Surrogate-model predictions for possibly hypothetical materials (not calculations):

formula, functional, remark, work of separation [J/m²]
tantalum nitride (112̄0) (P6̄m2) on top of tetragonal platinum(II) sulfide (110), ML-r²SCAN+rVV10, this method failed a lab check, 2.88
orthorhombic titanium monosilicide (001) on top of tetragonal Ba₂ZnN₂ (110), ML-r²SCAN+rVV10, this method failed a lab check, 1.71
orthorhombic Ag₃Sn (001) on top of rock-salt terbium arsenide (100), ML-r²SCAN+rVV10, this method failed a lab check, 1.04
orthorhombic copper germanide (100) on top of fcc palladium (111), ML-r²SCAN+rVV10, this method failed a lab check, 3.68
β-PbF₂ (111) on top of trigonal BaMg₂Bi₂ (0001), ML-r²SCAN+rVV10, this method failed a lab check, 0.91
cubic strontium fluoride (111) on top of tetragonal niobium phosphide (103), ML-r²SCAN+rVV10, this method failed a lab check, 0.66
cubic cobalt disilicide (110) on top of monoclinic zinc pyrovanadate (021), ML-r²SCAN+rVV10, this method failed a lab check, 1.48
pyrochlore calcium pyroniobate (110) on top of cubic titanium nitride (100), ML-r²SCAN+rVV10, this method failed a lab check, 1.08
I4/mmm Ba2SnO4(001) on Fm-3m ThO2(111), ML-r²SCAN+rVV10, this method failed a lab check, 0.62
cubic gallium arsenide (110) on top of hexagonal sodium arsenide (0001), ML-r²SCAN+rVV10, this method failed a lab check, 0.41
"P63/mmc Sr(0001) on Cmcm ZrGe2(021), fit 3", ML-r²SCAN+rVV10, this method failed a lab check, 1.86
benitoite-type BaTiSi₃O₉ (0001) on top of tetragonal HgCdTe₂ (100) [zincblende (110)], ML-r²SCAN+rVV10, this method failed a lab check, 0.71